- tetragonal Ni2AlGe3 (P-4m2): ML-r2SCAN meta-GGA (remark: probably metallic, and in good metals electrons carry most of the heat) minimum phonon thermal conductivity 1.02 W/(m K)
- rhombohedral K2BaHg2H8 (R-3m): ML-r²SCAN shifted to the HSE06 gap refractive index in the long-wavelength limit 1.93
- tetragonal BaCaMg2Ge2 (P4mm): ML-r2SCAN meta-GGA DOS at E_F 0.0428 per eV per atom
- tetragonal Y2PtAuC (P4/mmm): ML-r2SCAN meta-GGA ν 0.313
- orthorhombic LaZnGe4 (Cmcm): ML-r2SCAN meta-GGA max. plasma freq. 5.03 eV
- Ba2Bi2O5 (P-3): ML-r2SCAN meta-GGA m*_DOS (electrons) 1.57 mₑ
- rhombohedral CuRhTe4 (R-3): ML-r²SCAN+rVV10 volume-normalised absorption cross-section of a small spherical particle in water over 400–700 nm 14.3 μm²/μm³
- rhombohedral Y8SnAs3Se4 (R-3m): ML-r²SCAN+rVV10 volume-normalised absorption cross-section of a small spherical particle in water over 400–700 nm 13.5 μm²/μm³
- monoclinic Ni3OF5 (Cm): ML-r²SCAN+U mass per unit volume 4.84 g/cm^3
- orthorhombic Co2Bi4MoWO12 (Ibca): ML-r²SCAN+U+rVV10 volume 13.4 Å³/atom
- trigonal La4Co4Ni5Ir4 (P3): ML-r2SCAN meta-GGA spectral width of the hyperbolic regime 0.000 eV
- orthorhombic La5Y5Ag8PdPt (Cmcm): ML-r2SCAN meta-GGA bulk modulus 64 GPa